Properties predicted by machine learning for known or invented materials (not calculations):

1. monolayer PtSe2 on Ru(0001): ML-r2SCAN+rVV10 with HSE06 band edges (remark: this method failed a lab check) electron injection barrier 1.13 eV
2. monolayer α-In2Se3 (tetrahedral In down) on a Fe(110) electrode: ML-r2SCAN+rVV10 with HSE06 band edges (remark: this method failed a lab check) electron injection barrier 0.36 eV